Estimates, from a fitted model

For each compound: ML-estimated band gap energy [eV]; ML-estimated formation enthalpy [eV/atom]
ScOs2BrO5: 0.77 -1.73
CCl4IrNiO: 2.7 -0.73
P2Tl4S11: 2.3 -0.33
SrLi2SnSe4: 2.2 -1.28
EuZnGeSe4: 2.2 -1.09
S0.1Se0.9: 2.0 0.01